{"formula": "HfScN2", "sg": "P63mc", "xc": "ML-r2SCAN", "reflectivity for light of wavelength 633 nm [%]": 51.8}
{"formula": "Li4Cu2Ge18PtSe2", "sg": "P3m1, No. 156", "xc": "ML-r2SCAN", "reflectivity for light of wavelength 633 nm [%]": 41.5}
{"formula": "PdPt3Sn4", "sg": "P2/m", "xc": "ML-r2SCAN", "reflectivity for light of wavelength 633 nm [%]": 62.2}
{"formula": "KTl2ReCl8", "sg": "P2/m", "xc": "ML-r2SCAN+rVV10", "reflectivity for light of wavelength 633 nm [%]": 13.9}